At the ML-r2SCAN meta-GGA level, Au3HO8Se2 [P-1, no. 2] (evaluated at temperature T = 300 K) shows a lattice thermal conductivity κ_l in the absence of isotopic disorder of 1.26 W/(m·K). At the ML-r2SCAN meta-GGA level, the (11-22) surface of CsNbTeO6 [P312] (from the bulk band edges) shows a VBM depth below vacuum of 7.16 eV. At the ML-HSE06+SOC level, the GaAs0.125Sb0.875/Al0.25Ga0.75As0.9375P0.0625 heterojunction, (110) orientation, at the in-plane lattice constant of InP (remark: this method failed a lab check) shows a CBO (Al0.25Ga0.75As0.9375P0.0625 relative to GaAs0.125Sb0.875) of -0.40 eV. According to ML-r2SCAN+rVV10 with HSE06 band edges, phosphorene monolayer/Ti3C2Cl2 (remark: this method failed a lab check) has an electron Schottky barrier of 0.72 eV. At the ML-r2SCAN meta-GGA level, AuGe2BO6 [P1] (remark: without LO-TO splitting) shows a highest optical phonon frequency at Γ of 1109 cm-1. According to ML-r2SCAN+rVV10 with HSE06 band edges, Pmn21 Cu3PSe4(010) on F-43m GaAs(111)B, fit 2 has a VBO (Cu3PSe4 relative to GaAs) of -0.36 eV. According to ML-r2SCAN meta-GGA, an amorphous SiO2/HfO2 stack with an oxide layer whose cations are 75% lutetium and 25% technetium (remark: a learned potential made the glass; this method failed a lab check; the HfO2 is largely crystalline) has a gate threshold voltage shift of -0.218 V. According to ML-r2SCAN meta-GGA, Be2Co2La [I4/mmm, no. 139] has an electrical resistivity at 300 K of 28.3 micro-ohm cm. According to ML-r2SCAN meta-GGA, As2Se13S85 glass (remark: a learned potential made the glass) has a DC dielectric constant of 4.95. According to ML-r2SCAN meta-GGA, the a-Al2O3–Lu3Ca interface (remark: a learned potential made the glass; this method failed a lab check) has a metal gate effective work function of 3.29 eV. At the ML-G0W0 with spin-orbit coupling level, F6SnZr [P2/c, no. 13] shows a predicted band gap of 6.65 eV. According to ML-r2SCAN+rVV10 with HSE06 band edges, P2_1/c Pt5Se4(001) deposited on Pm-3m KMgH3(110) (remark: this method failed a lab check) has an electron Schottky barrier of 1.22 eV. According to ML-r2SCAN, quasi-harmonic to first order, gadolinium scandate [Pnma, no. 62] has an α_V/3 at 300 K (r2SCAN) of 7.4 ppm/K. According to ML-r2SCAN meta-GGA, Ta2RhPd [I4/mmm] has an unscreened plasma frequency of 6.91 eV. According to ML-r2SCAN+U, the (2-1-19) surface plane of CoF6In [R-3, no. 148] (from the bulk band edges) has a VBM depth below vacuum of 10.49 eV. At the ML-r2SCAN+rVV10 level, Mg3Sr4Zn5 [P6_3/mmc, no. 194] shows a compression modulus of 34.5 GPa. According to ML-r2SCAN meta-GGA, the (010) surface plane of Ga2Ir2Th3 [Immm, no. 71] has a surface energy σ of 1.21 J m⁻². At the ML-r2SCAN+rVV10 level, monolayer HfS2 on Ag(110) shows an unrelaxed separation energy per unit area of 0.82 J m⁻². At the ML-r2SCAN meta-GGA level, the (110) surface plane of C34HfSi32 [I4_1/acd, no. 142] shows a VBM depth below vacuum of 5.29 eV. At the ML-r2SCAN meta-GGA level, Ag2ZrF6 [P21/c] shows a total (electronic + ionic) dielectric constant of 8.4. According to ML-r2SCAN+rVV10, Cs2CdGeS4 [C2/c] (temperature: 300) has an isotope-pure κ_ph at T = 300 K, averaged over directions (BTE, r2SCAN) of 0.38 W/(m·K). At the ML-r2SCAN meta-GGA level, the (2-10) surface of CGe [P-3] shows a WF of 4.85 eV. According to ML-HSE06 hybrid DFT, a Se monovacancy in Be2CdSe3 [Fdd2, no. 43] (remark: further charges may be stable) has a (0/-1) defect level above the top of the valence band of 2.78 eV. According to ML-HSE06+SOC, the Al0.5Ga0.5N/In0.1875Al0.125Ga0.6875N heterojunction, (0001) orientation, at the in-plane lattice constant of GaN (remark: this method failed a lab check) has a CBO (In0.1875Al0.125Ga0.6875N relative to Al0.5Ga0.5N) of -0.96 eV. At the ML-r2SCAN meta-GGA level, C24H26Co [P-1, no. 2] shows a conduction-band effective mass of 8.5 m_e. According to ML-r2SCAN meta-GGA, Al4Au2Hf3 [P-3m1, no. 164] has a shear modulus of 64 GPa. At the ML-r2SCAN meta-GGA level, the (102) surface plane of CoCs2GeO4 [P2_1/c, no. 14] (from the bulk band edges) shows a VBM depth below vacuum of 3.32 eV. According to ML-r2SCAN+rVV10, the (211) surface plane of AuCs2I [P4_2/mnm, no. 136] has a VBM depth below vacuum of 4.36 eV. At the ML-r2SCAN+rVV10 level, Ba2S2Se3Sr4Te [C2/m, no. 12] (remark: without LO-TO splitting) shows a highest optical phonon frequency at Γ of 215 cm-1. According to ML-r2SCAN meta-GGA, the (0001) surface plane of N3Th2Y2 [R-3m, no. 166] has a WF of 3.82 eV. At the ML-r2SCAN meta-GGA level, the (010) surface plane of B8CoFe3 [Pm, no. 6] shows a surface energy σ of 2.63 J m⁻². According to ML-r2SCAN+rVV10, the (10-11) surface of AlTe [R-3m] has a VBM depth below vacuum of 5.20 eV.